Output of a DFT surrogate for real and hypothetical materials (not first-principles results):

[ML-HSE06 hybrid DFT] amorphous Ge33Si53Te14 (remark: a learned potential made the glass): estimated bandgap energy with band tails omitted = 1.67 eV